Cu2Rb4KCsO4 (space group P-1) | ML-r²SCAN+rVV10 | predicted band gap Eg: 1.48 eV
a-In0.6Y0.4O0.91N0.39/InGaP2 interface | ML-r²SCAN with hybrid band edges (remark: a learned potential made the glass; this method failed a lab check) | electron barrier height: -0.59 eV
iron copper nickel oxide Fe2CuNiO5 (space group C2/c) | ML-r²SCAN+U | incompressibility: 181 GPa
amorphous 54PbO·46MgO | ML-r²SCAN+rVV10 (remark: a learned potential made the glass) | mass per unit volume: 6.69 g/cm^3
Rb2Te (space group Fm-3m), I on Te's site | ML-r²SCAN+rVV10 with HSE06 band edges (remark: further charges may be stable) | (+1/0) level relative to the valence band maximum: 2.62 eV
C4H14N2O6P2Mg2 (space group P21/c) | ML-r²SCAN+rVV10 | electron band mass: 1.22 m_0
monoclinic zirconium trisulfide (001) covered by rhombohedral nickel subsulfide (10-11) | ML-r²SCAN+rVV10 with HSE06 band edges (remark: this method failed a lab check) | n-type Schottky barrier: 0.23 eV
ZnSr2SbP (space group Cmc21), 300 K | ML-r²SCAN+rVV10 | κ_lat without phonon-isotope scattering: 2.13 W m⁻¹ K⁻¹